crystal & symmetry & method & result \\
\hline
V12AuSi3 & #47 & ML-DFT-r2SCAN & plasma energy 2.16 eV \\
Hf10Mg3Zr2Sc18Ti12 & #8 & ML-DFT-r2SCAN & plasma energy 1.57 eV \\
CrGeTe2F & #123 & ML-DFT-r2SCAN & plasma energy 4.17 eV \\
Ti4CoNiAs2 & #6 & ML-DFT-r2SCAN & plasma energy 2.11 eV \\
Mn6InSb & #187 & ML-DFT-r2SCAN & plasma energy 2.88 eV \\
Ru2SnBi & #216 & ML-r²SCAN+rVV10, from the Fermi surface & average plasma frequency ω_p 4.75 eV \\
Fe2Ga3 & #139 & ML-DFT-r2SCAN & plasma energy 3.01 eV \\
Cr5Al & #81 & ML-DFT-r2SCAN & plasma energy 1.63 eV \\
LaMnNiC2 & #119 & ML-DFT-r2SCAN & plasma energy 3.63 eV \\
V5GaFeF & #25 & ML-DFT-r2SCAN & plasma energy 2.05 eV \\
MgZnGa2 & #63 & ML-DFT-r2SCAN & plasma energy 6.98 eV \\
CoGaSn2Te & #123 & ML-DFT-r2SCAN & plasma energy 1.40 eV \\